At the ML-r²SCAN+rVV10 level, the BaSb2Zn2(001) surface in I4/mmm shows an E_vac − EF of 1.88 eV.
At the ML-DFT (r2SCAN) level, the (110) surface of TiWOs in Imma shows an E_vac − EF of 4.25 eV.
According to ML-DFT (r2SCAN), the N5ScTi3(100) surface in C2/m has an E_vac − EF of 4.34 eV.
According to ML-DFT (r2SCAN), the (201) surface of AgAu in P4/mmm has an E_vac − EF of 4.59 eV.
At the ML-DFT (r2SCAN) level, the (110) surface of Ce2Fe6B10Ru9 in P4/mmm shows an E_vac − EF of 3.88 eV.
According to ML-DFT (r2SCAN), the (10-11) surface of Ca2LaSc9Cu16Ag8 in P3m1 has an E_vac − EF of 3.25 eV.
At the ML-DFT (r2SCAN) level, the LiTa3W4(112) surface in I4/mmm shows an E_vac − EF of 4.07 eV.
According to ML-DFT (r2SCAN), the Er2Ge9In3(101) surface in Cmcm has an E_vac − EF of 4.20 eV.